Surrogate-model predictions

ML-predicted r2SCAN+rVV10 run on Nb5Ge3(110) [I4/mcm] with an Ag(110) [Fm-3m] overlayer finished: separation work = 2.5 J m-2
ML-predicted r2SCAN+rVV10 run on Ca2ZnN2(001) [I4/mmm] with an YB4(001) [P4/mbm] overlayer (remark: this method failed a lab check: work of separation) finished: separation work = 3.5 J m-2
ML-predicted r2SCAN+rVV10 run on TeO3(0001) [R-3c] with a LaGa2(0001) [P6/mmm] overlayer (remark: this method failed a lab check: work of separation) finished: separation work = 7.1 J m-2
ML-predicted r2SCAN+rVV10 run on LaCu2(0001) [P6/mmm] with an IrGe4(0001) [P3121] overlayer finished: separation work = 2.4 J m-2
ML-predicted r2SCAN+rVV10 run on P63/mmc Ru(0001) on P42/mnm IrO2(101) finished: separation work = 3.5 J m-2
ML-predicted r2SCAN+rVV10 run on Au(001) on top of LiAlO2(100) (remark: this method failed a lab check: a work of adhesion's change between two substrates) finished: ideal work of separation (W_sep) = 0.6 J m-2
ML-predicted r2SCAN+rVV10 run on Mo(110) on top of VN(110) (remark: this method has passed no lab check, and failed one on pairs that react) finished: ideal work of separation (W_sep) = 4.3 J m-2
ML-predicted r2SCAN+rVV10 run on BaTiO3(010) [Amm2] with a Cu3NbSe4(110) [P-43m] overlayer finished: separation work = 0.8 J m-2